Output of a DFT surrogate for real and hypothetical materials (not calculations)

tetragonal Ru₂W₅Fe₃ [P4/mmm], (221) slab; ML-r2SCAN meta-GGA; surface energy per unit area: 3.1 J m-2
tetragonal Ni₂CsP₂ [I4/mmm], (101) slab; ML-r2SCAN meta-GGA; E_vac − EF: 3.5 eV
cubic NiAl(111)/cubic CdS(111)A contact; ML-r2SCAN+rVV10 with HSE06 band edges (remark: this method failed a lab check); Schottky barrier height for electrons: 0.2 eV
orthorhombic Ti₁₀Co₁₅Si₂Ru₃ [Cccm]; ML-r2SCAN meta-GGA; incompressibility: 206 GPa